We used a machine-learned model to estimate what the named method would give for every value below; these are not calculations or measurements. Some random noise has been added.

The entry for the TaGe2/Si(100) interface with Bi substituting for Si (remark: an idealized interface) records the ML-r²SCAN energy of segregation (dopant at the optimal interface site minus dopant in the semiconductor) as -0.8 eV.
Going by ML-r²SCAN+rVV10, the work of separation (relaxed separated slabs minus the joined interface, per unit area, with the impurity on its preferred side) for the Al(001)/TiO2(110) (rutile type) junction incorporating 1 ML of C (remark: this method failed a lab check: a work of adhesion's change between two substrates) should be 1.10 J m⁻².
According to ML-HSE06, the pair binding energy (neutral defects, isolated defects minus complex) for Zr on B's site next to interstitial Mo in BN (F-43m) equals 1.1 eV.
The ML-HSE06 functional places the binding energy (positive if they attract) (between neutral defects) for the Coᵢ-Sᵢ complex in beta-Ga₂O₃ at about 3.57 eV.
Method: ML-HSE06; property: association energy for neutral pair from neutral constituents (positive means attraction); structure: the V_Sn–Nb_Sn pair in rutile tin dioxide (P42/mnm, #136); value: about 3.3 eV.
[ML-r²SCAN] The segregation energy for the Bi_Si substitutional defect where TiRh3 (relaxed from COD 1537861) meets SiGe(110) (remark: an idealized interface) is -1.9 eV.
Q: What is the ML-r²SCAN relaxed work of separation (impurity left on the energetically preferred surface) for orthorhombic perovskite-type LaScO3(100) covered first with 2.2 atoms of B per square nanometre and then with Al(001) (remark: not checked against measurements)? A: 1.1 J m⁻².
